Learned estimates of DFT results for materials that may not exist (not calculations)

| Formula | Space group | Case | Functional | Remark | ΔEf(q = -1) with the Fermi energy at the VBM [eV] |
|---|---|---|---|---|---|
| Pr4Na5Si4O16Cl | I-4 | F_O, at the defect's most favorable μ limit | ML-r2SCAN with HSE06 band edges | further charges may be stable | 7.26 |
| GaCaSbSe | R3m | Li_Ca, at the defect's most favorable μ limit | ML-r2SCAN+rVV10 with HSE06 band edges | further charges may be stable | 0.60 |
| barium metagermanate | C2/c | C_O, at the defect's most favorable μ limit | ML-r2SCAN with HSE06 band edges | further charges may be stable | 7.75 |
| TeSe | P1 | F on Se's site, in the growth that favours it most | ML-r2SCAN+rVV10 with HSE06 band edges | further charges may be stable | 1.65 |
| Ho3LiGe2O8F2 | C2/c | As_Ge, at the defect's most favorable μ limit | ML-r2SCAN with HSE06 band edges | further charges may be stable | 5.46 |
| ordered W0.5Mo0.5S2 | P-6m2 | Ni_W, at the defect's most favorable μ limit | ML-r2SCAN+rVV10 with HSE06 band edges | further charges may be stable | 3.57 |
| MgCd3S4 | P-43m | S vacancy, in the growth that favours it most | ML-r2SCAN+rVV10 with HSE06 band edges | further charges may be stable | 4.69 |
| SnCdAg2Se3S | Cm | Fe_Sn, at the defect's most favorable μ limit | ML-r2SCAN+rVV10 with HSE06 band edges | further charges may be stable | 1.51 |